## gittinsite (ZrCaSi2O7), N substitutional on O
ML-r²SCAN with HSE06 band edges results
remark: further charges may be stable
transition level ε(+1/0) measured from the VBM: 1.38 eV

## Mg2K2CsCl7 (I4/mmm)
ML-r²SCAN+rVV10 results
average electron effective mass: 0.45 m0

## CuErSi (P63/mmc)
ML-DFT (r2SCAN) results
shear elastic modulus: 65 GPa

## GaNbRh2 (P4/mmm)
ML-DFT (r2SCAN) results
unscreened plasma frequency: 6.15 eV

## C2/m Pt3Si(110) on F-43m GaSb(110)
ML-r²SCAN+rVV10 with HSE06 band edges results
remark: this method failed a lab check
n-SBH: 0.38 eV

## ScZnO (R-3m)
ML-DFT (r2SCAN) results
ΔE_f: -2.13 eV per atom

## 2L-MgS2
ML-r²SCAN+rVV10 results
remark: this method failed a lab check
W_sep: 0.310 J/m²

## CoCrTa (Imma), (011) surface
ML-DFT (r2SCAN) results
meta-GGA (r2SCAN) adsorption energy for *H: -1.03 eV

## amorphous Zr–Ti–O–N (25.2 at.% Zr, 9.8 at.% Ti, 54.5 at.% O and 10.4 at.% N)
ML-DFT (r2SCAN) results
remark: a learned potential made the glass
ε_s: 27.5

## Ga2O3 (C2/m), Mo on Ga's site
ML-PBE0 results
remark: further charges may be stable
transition level ε(+1/0) measured from the VBM: 3.53 eV

## P-3m1 BaMg2As2(0001) on P42/nmc ZrO2(001)
ML-r²SCAN+rVV10 with HSE06 band edges results
E_v(BaMg2As2) - E_v(ZrO2): 4.25 eV

## La3LiCs2Se6 (Pnma), (011) surface
ML-DFT (r2SCAN) results
ionisation energy: 4.42 eV

## Mo5Y36TeO72 (P-1)
ML-r²SCAN, without spin-orbit coupling, over all directions results
average electron effective mass: 12.5 m0

## amorphous La–Ba–Sn–O (29.7 at.% La, 7.3 at.% Ba, 3.7 at.% Sn and 59.3 at.% O)
ML-r²SCAN with HSE06's shift results
remark: a learned potential made the glass; this method failed a lab check
estimated Tauc optical gap: 4.43 eV

## Pd3NiSrO8 (R-3m), (0001) surface
an ML model of the study of adsorption in HSE06 (starting from r²SCAN's structures) results
H adsorption energy (HSE06): -0.91 eV

## Ga3Ti (Pm-3m), (210) surface
ML-RPBE results
E_ads(O) from RPBE: -0.55 eV

## TlPd4Ca2Ge3 (P-4m2)
ML-DFT (r2SCAN) results
bulk elastic modulus: 93 GPa

## P2SrS4 (R-3m), (0001) surface, from the bulk band edges
ML-r²SCAN+rVV10 results
ionisation energy: 6.04 eV

## tetragonal Ni3P(110) on a cubic LiF(100) substrate
ML-r²SCAN+rVV10 results
remark: this method failed a lab check
ideal work of separation: 0.40 J/m²

## Y3GaS6 (Cmc21), interstitial Cu, in the growth that favours it most
ML-r²SCAN with HSE06 band edges results
remark: further charges may be stable
energy of defect formation with the Fermi level at the gap centre: 0.73 eV

## Bi2Al4O9 (Pbam), Pb on Bi's site
ML-hybrid DFT (HSE06) results
remark: further charges may be stable
transition level ε(+1/0) measured from the VBM: 0.70 eV

## Tl2SiTe3 (P21/c), temperature: 300
ML-r²SCAN+rVV10 results
κ_L (avg., isotopically pure, 300 K, r2SCAN-BTE): 0.277 W m⁻¹ K⁻¹

## cubic SiGe(110)/cubic CeO2(111) heterostructure
ML-r²SCAN+rVV10 with HSE06 band edges results
E_v(SiGe) - E_v(CeO2): 2.44 eV

## amorphous FeHfB (atomic ratio Fe:Hf:B = 75:8:17)
ML-DFT (r2SCAN) results
remark: a learned potential made the glass; the modulus is about 15% above a fully relaxed glass's
Young's modulus: 157 GPa